Machine-learning estimates, not calculations

compound & functional & remark & work of separation (WoS) [J/m^2] \\
\hline
film of monoclinic NbSb$_{2}$(001) on monoclinic ScTaO$_{4}$(110) & ML-predicted r2SCAN+rVV10 & this method failed a lab check: work of separation & 1.55 \\
P63/mmc InGaO3(0001) on F-43m TiCoSb(110) & ML-predicted r2SCAN+rVV10 & - & 2.2 \\